These calculated values have been blurred a little, so none is exact

Within approximate HSE06, S on O's site next to interstitial Li in baddeleyite-type HfO2 (remark: some electrons of S_O–Li_i(0) may be the host's own; some electrons of S_O–Li_i(-1) may be the host's own; a level of S_O–Li_i may be missing) is found to have an energy of the 0/-1 transition above the valence band top of 5.3 eV.